Approximate values: calculated results with some random noise added.

For the upper bound on the migration barrier (within the (0 1 0) plane) of H interstitial migration in ordered ferroelectric HfZrO<sub>4</sub> (-1 charge state), approximate r²SCAN yields about 1.67 eV.
The upper bound on the migration barrier (in all three dimensions) that approximate r²SCAN assigns to H interstitial migration in ordered ferroelectric HfZrO<sub>4</sub> (+1 charge state) is 1.34 eV.
According to approximate r²SCAN, the upper bound on the migration barrier (within the (1 0 -1) plane) for La interstitial migration in ordered crystalline InGaZnO<sub>4</sub> (+3 charge state) (remark: In r2SCAN another form that isn't compact lies up to 0.5 eV below the one that the barrier counts from) equals about 2.4 eV.
The approximate r²SCAN upper bound on the migration barrier (in all three dimensions) for Ar interstitial migration in corundum Al<sub>2</sub>O<sub>3</sub> (neutral) (remark: The lowest form's or the saddle's largest moves, in the smaller cell and then in HSE06, add up to over 0.8 Å, so HSE06's value is less sure) is about 3.5 eV.
With the approximate r²SCAN functional, the upper bound on the migration barrier (in all three dimensions) for P migration by the interstitial mechanism in GeO2 (P3121, α-quartz, charge +5) works out to 2.2 eV.
For the upper bound on the migration barrier (in all three dimensions) of V<sub>N</sub>-mediated S<sub>N</sub> diffusion in AlN (+2 charge state) (remark: The guest and the vacancy have formal charges of one sign, so they may repel, and be kept together only by the definition), approximate r²SCAN yields 5.10 eV.
Our approximate r²SCAN estimate of the upper bound on the migration barrier (within the (0 1 0) plane) for Zn interstitial migration in ordered ferroelectric HfZrO<sub>4</sub> (+2 charge state) is 2.14 eV.
With approximate r²SCAN, the upper bound on the migration barrier (within the (0 1 0) plane) for Fe interstitial migration in polar orthorhombic HfO<sub>2</sub> (neutral, unpaired electrons: 2) is 1.72 eV.
The entry for P interstitial migration in zircon-type HfSiO<sub>4</sub> (+5 charge state) (remark: r2SCAN's barrier changed by -0.31 eV from the smaller supercell to the larger, so it may not be converged in the cell's size; In r2SCAN a form with the displaced host atom further from the guest, or the host further rearranged, lies up to 0.6 eV below the lowest compact form) records the approximate r²SCAN upper bound on the migration barrier (in all three dimensions) as 1.6 eV.
The upper bound on the migration barrier (in all three dimensions) that approximate r²SCAN assigns to Ag interstitial migration in α-quartz GeO<sub>2</sub> (+1 charge state) is about 1.24 eV.
